Estimated by a model fitted to DFT

According to ML-estimated r2SCAN+rVV10, the inverse perovskite Ti3InN(110)/rhombohedral RbTmS2(10-14) interface (remark: this method failed a lab check: work of separation) has a W_sep of 1.92 J m-2. According to ML-estimated r2SCAN+rVV10, P-3m1 CaCd2As2(10-11) on I4/m Ba2CaWO6(110) has a W_sep of 0.87 J m-2. At the ML-estimated r2SCAN+rVV10 level, Y(0001) on Nb2O5(111) (B-type pentoxide structure) (remark: this method failed a lab check: a work of adhesion's change between two substrates) shows a W_sep of 3.78 J m-2. At the ML-estimated r2SCAN+rVV10 level, the hexagonal ruthenium(0001)/rhombohedral KYS2(10-11) interface (remark: this method failed a lab check: work of separation) shows a W_sep of 1.34 J m-2. According to ML-estimated r2SCAN+rVV10, the cubic MgAg(110)/monoclinic scandium disilicate (010) interface (remark: this method failed a lab check: work of separation) has a W_sep of 1.1 J m-2. At the ML-estimated r2SCAN+rVV10 level, the cubic zirconium dodecaboride (110)/3C-Ag(111) interface shows a W_sep of 2.19 J m-2. At the ML-estimated r2SCAN+rVV10 level, the monoclinic yttrium tantalate (010)/hexagonal Al5C3N(0001) interface shows a W_sep of 0.72 J m-2. According to ML-estimated r2SCAN+rVV10, the hexagonal Pt2Si3(0001)/orthorhombic Pt3Ge2(100) interface has a W_sep of 3.22 J m-2. At the ML-estimated r2SCAN+rVV10 level, the rhombohedral Ba3As2O8(0001)/palmierite-type Ba3P2O8(0001) interface shows a W_sep of 1.26 J m-2. At the ML-estimated r2SCAN+rVV10 level, the titanium nitride (001)–scheelite-type strontium molybdate (001) interface (remark: this method failed a lab check: a work of adhesion's change between two substrates) shows a W_sep of 0.85 J m-2. According to ML-estimated r2SCAN+rVV10, the orthorhombic Cu3Sn(001)/grossite calcium dialuminate (100) interface (remark: this method failed a lab check: work of separation) has a W_sep of 0.74 J m-2. According to ML-estimated r2SCAN+rVV10, the tetragonal Nb4O5(100)/B2 SmRh(110) interface has a W_sep of 3.47 J m-2.